# Values estimated by a neural network for possibly hypothetical materials (not first-principles results)

Compound, Space group, Functional, Incompressibility [GPa]
RbSb2In2, I4/mmm, ML-r²SCAN, 24.2
TiSnGeMo4W3C6, Cmcm, ML-r²SCAN, 253
tetragonal Cr₂Mg, "I4/mmm, No. 139", ML-r²SCAN, 73
orthorhombic ScCuZnAl, "Pmmm, No. 47", ML-r²SCAN, 101
rhombohedral Zr₂PrPd₃, "R3m, No. 160", ML-r2SCAN+rVV10, 119
hexagonal LaThCo₂Zn₈, "P6/mmm, No. 191", ML-GGA-PBEsol, 105
Ni2Cu3Au2, C2/m, ML-r²SCAN, 170
orthorhombic LiCaN, "Pnma, No. 62", ML-r2SCAN+rVV10, 72
rhombohedral Sr₂IrPdAl₆, "R3̄m, No. 166", ML-r²SCAN, 79
monoclinic Na₈Sr₂UB₁₀O₂₄, "C2/c, No. 15", ML-r²SCAN, 52
tetragonal ScMo₂Ge₂Te, "P4/mmm, No. 123", ML-r²SCAN, 119
trigonal Au₂GaTa₂Se₄, "P3m1, No. 156", ML-r2SCAN+rVV10, 77